{"formula": "Ca2S3O8", "sg": "P63mc", "case": "at 300 K", "xc": "ML-r2SCAN+U", "frequency at which the normalised accumulated lattice thermal conductivity reaches 50% [cm^-1]": 43.9}